These calculated values have been blurred a little, so none is exact

formula	system	theory	transition level above valence band (+2/+1) [eV]
4H-SiC	first-neighbour pair formed by substitutional S on the C site and Ti at a site normally held by Si	approximate HSE06	1.69